Surrogate-model predictions

{"compound": "TiSi2 (111) (Fddd)/tetragonal CoPt (101) interface", "method": "ML-r2SCAN+rVV10", "interfacial work of separation [J/m²]": 3.42}
{"compound": "orthorhombic P (010)/trigonal CaMg2As2 (0001) interface", "method": "ML-r2SCAN+rVV10", "interfacial work of separation [J/m²]": 0.59}
{"compound": "hexagonal LaZn5 (10-10)/cubic Laves phase PrPt2 (100) interface", "method": "ML-r2SCAN+rVV10", "interfacial work of separation [J/m²]": 3.06}
{"compound": "I4/mmm TiAl3(101) on P63/mmc BN(0001)", "method": "ML-r2SCAN+rVV10", "remark": "this method failed a lab check: work of separation", "interfacial work of separation [J/m²]": 0.5}
{"compound": "cubic Cu3Au (100)/cubic BaO (100) interface", "method": "ML-r2SCAN+rVV10", "remark": "this method failed a lab check: work of separation", "interfacial work of separation [J/m²]": 1}
{"compound": "P63/mcm Hf5Si3(10-10) on I4/mmm Dy2O2Te(103)", "method": "ML-r2SCAN+rVV10", "remark": "this method failed a lab check: work of separation", "interfacial work of separation [J/m²]": 2.24}
{"compound": "orthorhombic HfTe5 (010)/fluorite ThO2 (111) interface", "method": "ML-r2SCAN+rVV10", "remark": "this method failed a lab check: work of separation", "interfacial work of separation [J/m²]": 0.33}
{"compound": "tetragonal ZrH2 (101)/B2 YAg (100) interface", "method": "ML-r2SCAN+rVV10", "interfacial work of separation [J/m²]": 2.12}
{"compound": "fcc Au (111)/monoclinic LuTaO4 (010) interface", "method": "ML-r2SCAN+rVV10", "remark": "this method failed a lab check: work of separation", "interfacial work of separation [J/m²]": 0.47}
{"compound": "I4/mcm Mo5Si3(100) on P21 HfZrO4(001) [ferroelectric hafnia (100)]", "method": "ML-r2SCAN+rVV10", "remark": "this method failed a lab check: work of separation", "interfacial work of separation [J/m²]": 1.9}
{"compound": "tetragonal Ti5Si4 (100)/hexagonal Hf2S (0001) interface", "method": "ML-r2SCAN+rVV10", "interfacial work of separation [J/m²]": 3.77}
{"compound": "TiSi2 (010) (Fddd)/orthorhombic Pd3S (001) interface", "method": "ML-r2SCAN+rVV10", "interfacial work of separation [J/m²]": 3.16}